Calculated results with some random noise added

monoclinic HfO2 in P21/c, Mg on Hf's site next to Sn on Hf's site by approximate HSE06 hybrid DFT (remark: the host may rearrange around Mg_Hf–Sn_Hf(+2); the host may rearrange around Mg_Hf–Sn_Hf(+1); a lower state of Mg_Hf–Sn_Hf(+1) may be missing) -> ε(2+/+) − Ev 0.1 eV